compound & space group & method & result \\
\hline
tetragonal SmBe$_{2}$Si$_{2}$ & I4/mmm & ML-r2SCAN & V/N 15.2 A^3/atom \\
trigonal Zr$_{3}$HfC$_{2}$Sb$_{2}$ & P3m1 & ML-r2SCAN & localized surface plasmon resonance quality factor −ε$_{1}$/ε$_{2}$ at 633 nm 0.19 \\
rhombohedral NiPtF$_{2}$ & R$\bar{3}$m & ML-r²SCAN+U & shear sound velocity 1.71 km s⁻¹ \\
Cr4C3N & Pmm2 & ML-r2SCAN & magnetic moment per atom 0.001 μ_B/atom \\
hexagonal Sc$_{16}$Fe$_{3}$BN$_{10}$ & P6/mmm & ML-r2SCAN & longitudinal sound velocity 8.05 km s⁻¹ \\
monoclinic MnAu$_{6}$Ag & C2/m & ML-r2SCAN & maximum local magnetic moment 4.3 μB \\
hexagonal KScSb$_{2}$P$_{4}$ & P$\bar{6}$ & ML-r²SCAN+rVV10 & universal anisotropy 1.47 \\
cubic HfIr$_{2}$Zn & Fm$\bar{3}$m & ML-r2SCAN & E 259 GPa \\